## Al₉Ca₂Sr₃ [C2/m, monoclinic]
ML-r2SCAN results
modulus of rigidity: 34 GPa

## Mg₂O₄Sn [Imma, orthorhombic], lithium on the magnesium site, in the growth environment that most promotes this defect
ML-r2SCAN with HSE06 band edges results
remark: further charges may be stable
ΔH_f (E_F = E_VBM + E_g/2): 1.1 eV

## AgCd2InSe4 [I-42m], Sr on Ag's site
ML-HSE06 results
remark: further charges may be stable
(+/0) CTL above the VBM: 1.2 eV

## Cu₃NbS₄ [P4̄3m, cubic], iron on the copper site
ML-r2SCAN with HSE06 band edges results
remark: further charges may be stable
(+/0) CTL above the VBM: 0.9 eV

## Ag₂Cl₄KLi [I4̄2m, tetragonal]
ML-r2SCAN+rVV10 results
effective mass of electrons: 0.4 m_e

## Mn3Al4Fe6Si3O24 [Fdd2]
ML-r2SCAN results
static dielectric constant κ: 13

## a-Br₁₆Ga₃₂Se₅₂
ML-r2SCAN+rVV10 results
remark: a learned potential made the glass
Young's modulus: 29 GPa

## ZnTiO₃(0001) [R3̄]/CaO(100) [Fm3̄m] stack
ML-r2SCAN+rVV10 with HSE06 band edges results
valence band lineup (film measured from the substrate): -1.2 eV

## AgBr₃GeH₃N [Pc, monoclinic]
ML-HSE06 results
estimated band gap E_g: 3.0 eV

## GaNd₂Se [Cmcm, orthorhombic]
ML-r2SCAN+rVV10 results
B_0: 73 GPa

## Al₂N₄Sr₃ [Pnna, orthorhombic], neutral nitrogen vacancy, N-rich
ML-r2SCAN results
energy of formation: 4.1 eV

## Ba₄La₃Nb₅O₁₂S₁₂Sm₂ [Fdd2, orthorhombic], calculated at 300 K
ML-r2SCAN results
κ_lat without phonon-isotope scattering: 1.4 W/m-K

## Hg₀.₂₅Zn₀.₇₅S₀.₁₂₅Te₀.₈₇₅/Al₀.₃₇₅Ga₀.₆₂₅Sb heterojunction, pseudomorphic on In₀.₃₁₂₅Ga₀.₆₈₇₅Sb(001)
ML-HSE06 + spin-orbit coupling results
remark: this method failed a lab check
conduction band lineup (second layer measured from the first layer): 0.2 eV

## Na2Cr2SnS6 [C2/m]
ML-r2SCAN results
effective mass of holes: 2.2 m_e

## Cs₂Mo₂O₇ [Cc, monoclinic]
ML-r2SCAN+U+rVV10 results
B_0: 25 GPa

## a-Ta₀.₇₅P₀.₁₅B₀.₁O₁.₄₀₇N₀.₆₆₂
ML-r2SCAN+rVV10 results
remark: a learned potential made the glass
Young's modulus: 112 GPa